Calculated results with some random noise added

3C-SiC, single H interstitial as a nearest neighbour of the P-on-Si substitution by approximate HSE06 → thermodynamic charge transition level (+2/0) from the valence band 1.32 eV
rhombohedral LaAlO3, interstitial H beside F replacing an O atom by approximate HSE06 → +2/0 level relative to the VBM 3.8 eV
crystalline InGaZnO4, with Ga and Zn ordered in rows, Zn monovacancy as a nearest neighbour of one Sn atom in place of a host In atom by approximate HSE06 (remark: the host may rearrange around Sn_In–v_Zn(+1); Sn_In–v_Zn can rearrange into a lower defect) → ε(+1/-1) above the valence band maximum 1.04 eV
rock-salt MgO, vacancy on the oxygen site beside a vacant magnesium site by approximate HSE06 → 0/-1 level relative to the VBM 4.1 eV
HfZrO4 in Pc, nearest-neighbour configuration of substitutional N on the O site and Sc on the Hf sublattice, an ordered alloy by approximate HSE06 (remark: the host may rearrange around N_O–Sc_Hf(+4)) → +4/+3 thermodynamic level (from VBM) 1.13 eV
cuprite Cu2O, Cl_O-Zn_Cu complex by approximate HSE06 (remark: the host may rearrange around Cl_O–Zn_Cu(-1); the host may rearrange around Cl_O–Zn_Cu(-2)) → transition level above valence band (-1/-2) 2.12 eV
BN in F-43m, C at a N site paired with the B vacancy by approximate HSE06 (remark: C_N–v_B(-3) may not be converged; C_N–v_B can rearrange into a lower defect) → transition level above valence band (-2/-3) 3.96 eV
zinc-blende GaAs in F-43m, first-neighbour pair formed by Cu at a site normally held by Ga and C occupying one As site by approximate HSE06 (remark: C_As–Cu_Ga(0) may not be converged) → position of the 0/-1 level above the VBM -0.25 eV
monoclinic ZrO2, Ca_Zr substitution by approximate HSE06 (remark: the host may rearrange around Ca_Zr(0)) → transition level above valence band (0/-2) 1.1 eV
m-HfO2, substitutional tungsten on the hafnium sublattice by approximate HSE06 (remark: some electrons of W_Hf(-3) may be the host's own) → transition level for -1/-3 relative to the VBM 5.26 eV
α-quartz SiO2, Al in place of one Si atom next to substitutional N on the O sublattice by approximate HSE06 (remark: the host may rearrange around Al_Si–N_O(+2)) → location of ε(+2/+1) above the valence band edge 0.64 eV
Si2N2O in Cmc21, Al on Si's site next to N on O's site by approximate HSE06 → ε(0/-1) referenced to the valence band edge 1.36 eV
silicon, Al_Si-V_Si complex by approximate HSE06 → transition level above valence band (0/-1) 0.53 eV
wurtzite GaN in P63mc, Al_Ga-F_i pair by approximate HSE06 (remark: Al_Ga–F_i can rearrange into a lower defect) → +1/-1 thermodynamic level (from VBM) 0.55 eV
α-Al2O3, complex of a C_O substitution and F replacing an O atom by approximate HSE06 (remark: C_O–F_O(+5) may not be converged; C_O–F_O(+4) may not be converged; the host may rearrange around C_O–F_O(+5)) → transition level for +5/+4 relative to the VBM 0.69 eV
wurtzite BeO in P63mc, B on Be's site next to F on O's site by approximate HSE06 (remark: B_Be–F_O can rearrange into a lower defect) → ε(-1/-2) above the valence band maximum 7.6 eV
diamond, Ge substituting for C paired with a C_i interstitial by approximate HSE06 (remark: Ge_C–C_i(-2) may not be converged) → -1/-2 level, VBM-referenced 5.66 eV
β-Ga2O3 in C2/m, 1NN complex of Zn at a site normally held by Ga with Sn at a site normally held by Ga by approximate HSE06 → ε(+2/+1) referenced to the valence band edge 0.95 eV
cubic Sc2O3 in Ia-3, vacancy on the scandium site by approximate HSE06 (remark: the host may rearrange around v_Sc(+2); the host may rearrange around v_Sc(+1); a lower state of v_Sc(+2) may be missing) → +2/+1 charge-state transition energy above the VBM 0.9 eV
diamond-cubic Ge, Ge vacancy beside Ga at a Ge site by approximate HSE06 → E(0/-1) − E_VBM -0.04 eV
rutile GeO2, N on O's site next to Si on Ge's site by approximate HSE06 (remark: N_O–Si_Ge(+5) may not be converged; N_O–Si_Ge(+4) has rearranged away from the named sites) → thermodynamic +5/+4 level above the valence band 0.73 eV
2H-WSe2 in P63/mmc, chlorine in place of one selenium atom by approximate HSE06 (remark: at or just beyond a band edge in HSE06) → energy of the 0/-1 transition above the valence band top 1.58 eV
zinc-blende ZnSe in F-43m, vacancy on the Zn site by approximate HSE06 → E(-1/-2) − E_VBM 0.16 eV
fluorite CaF2, F_i interstitial by approximate HSE06 (remark: the host may rearrange around F_i(+1)) → +1/0 level, VBM-referenced 0.7 eV